# Machine-learning estimates for possibly hypothetical materials (not simulated directly)

Compound; Space group; Case; Theory; Remark; Result
MgCdTe₂; P4̄m2; substitutional Sr impurity at the Te site; an ML model of the study of a defect (r2SCAN+rVV10, against HSE06's band edges, with one trapped carrier's self-interaction removed); further charges may be stable; defect's formation energy in mid-gap, under the growth that favours it 2.96 eV
AgInSiSe₄(1 0 1) slab; I4̄; from the bulk band edges; ML-HSE06 hybrid DFT; -; ionization potential 6.45 eV
Ca9MgGa8Ge12Pt12; C2/m; (010) surface; ML-RPBE; -; adsorption energy of N by RPBE 0.28 eV
LaZnPO; P4/nmm; substitutional Ta impurity at the Zn site; ML-DD-RSH-CAM; further charges may be stable; transition level above valence band (0/-1) 1.71 eV
amorphous SiScOxNy (Si:Sc = 79:21, O:N = 60:40); -; -; ML-r2SCAN meta-GGA; a learned potential made the glass; formation energy -2.24 eV/atom
amorphous SiO2/HfO2 with an oxide layer of 50% Ca and 50% Tm; -; -; ML-r2SCAN meta-GGA; "a learned potential made the glass; this method failed a lab check; the HfO2 is largely crystalline"; threshold shift -0.597 V
KCu₂NbSe₄; Ama2; -; ML-r2SCAN+rVV10; -; hole mass 1.22 m_e
Ag2C3N3H3F2; Cmc21; -; ML-r2SCAN meta-GGA; -; shear modulus 8.7 GPa
ZrSnGeO₆; Ama2; -; ML-r2SCAN+U; -; hole mass 2.25 m_e
CdSe; F4̄3m; Cd antisite on the Se site, growth conditions giving the lowest defect formation energy; ML-r2SCAN+rVV10 with HSE06 band edges; further charges may be stable; formation energy with Fermi level in mid gap 1.18 eV
Ba₅VO₆; C2/m; -; ML-r2SCAN+U and HSE06; -; static dielectric constant 35.5
In₈B₄As₉P₃; Cmce; -; ML-r2SCAN+rVV10; -; formation energy -0.15 eV/atom
Zr₇NbAl₃₁Au₃₅; P4/mmm; -; ML-r2SCAN meta-GGA; -; plasma frequency 3.96 eV
amorphous Si₀.₉P₀.₁O₁.₇₆N₀.₂/GaN insulator-semiconductor interface; -; -; ML-r2SCAN with hybrid band edges; "a learned potential made the glass; this method failed a lab check"; electron barrier 3.87 eV
Ta₂NbBi(0 0 1) slab; P4/nmm; -; ML-r2SCAN+rVV10; -; surface energy 0.23 J/m2
BaLaCuSe₃(0 0 1) slab; Pnma; from the bulk band edges; ML-HSE06 hybrid DFT; -; ionization potential 3.27 eV